Output of a DFT surrogate (not first-principles results):

ML-HSE06 run on SiBiF7 (P21) finished: estimated smallest direct gap including spin–orbit coupling (SOC) = 5.88 eV
ML-r2SCAN shifted to the HSE06 gap run on Tl2PbCeSe4 (#10) finished: estimated absorption threshold measured from the band-gap energy = 0.452 eV
ML-r2SCAN shifted to the HSE06 gap run on FrSr2F5 (#74) finished: refractive index at 589 nm = 1.50
ML-r2SCAN run on ScTaC2 (P-6m2) finished: imaginary part of the interband dielectric function at 3 eV = 9.7
ML-HSE06 with spin–orbit coupling run on Ga0.6875Al0.3125N–Al0.6875In0.3125N heterointerface on AlN(0001) finished: estimated energy gap of In0.3125Al0.6875N = 2.75 eV
ML-r2SCAN with HSE06's shift run on amorphous Al43Si29Hf28 oxide (remark: a learned potential made the glass; this method failed a lab check) finished: refractive index at 633 nm = 1.743
ML-r2SCAN run on Ti7Al14Ga2Cu (#225) finished: absorption cross section per unit volume of a small sphere in water from 400 to 700 nm = 12.7 μm²/μm³
ML-r2SCAN with spin–orbit coupling run on Ca4Sc3Re2BiBr10O8 (P21/c) finished: spin-splitting parameter α of the valence band = 0.0000 eV Å